# Output of a DFT surrogate for real and hypothetical materials (not first-principles results)

We ran ML-r2SCAN on Ca2Ge6Ir (C2/m) and found that its states at Fermi level with spin-orbit coupling is 0.29 per eV per atom.
We ran ML-r2SCAN on Ag2BBiS4 (I-4) (at 300 kelvin) and found that its lattice thermal diffusivity is 0.29 mm²/s.
We ran ML-r2SCAN on AgAl6Ge2Mg2Tc (R-3m) and found that its elastic constant (C13) is 45 GPa.
We ran ML-r2SCAN+rVV10 on C16H28V2ZnO10S4 (P-1) and found that its distance to the next valence band is 0.09 eV.
When Ca6CoMnO8 (P4/mmm) is calculated with ML-r2SCAN+U shifted to the HSE06 gap, the refractive index at long wavelengths is 1.9.
When AlSnZr2 (P2_1/m) is calculated with ML-r2SCAN, the interband ε2 (1.5 eV) is 20.
We ran ML-r2SCAN on Mg5Rh6Sn (Cmmm) and found that its resistivity times mean free path along worst axis is 13 ×10⁻¹⁶ Ω m².
We ran ML-r2SCAN+rVV10 on CCa2Ni (Immm) and found that its resistivity times mean free path along worst axis is 78 ×10⁻¹⁶ Ω m².
We ran ML-r2SCAN on Ca3Cu3Si2 (Pnma) and found that its Debye temperature is 354 K.
When Ge8InSb7Te24 (Pnc2) is calculated with ML-r2SCAN+rVV10, the hole mass (along c) is 1.2 m_e.
When Ba2Ta2Al8InNi18Pd3 (P3m1) is calculated with ML-r2SCAN, the resistivity times mean free path is 21 ×10⁻¹⁶ Ω m².
When F3RbZn (Cmcm) (at 300 kelvin) is calculated with ML-r2SCAN, the lattice thermal conductivity in 100 nm grains is 1.8 W/(m K).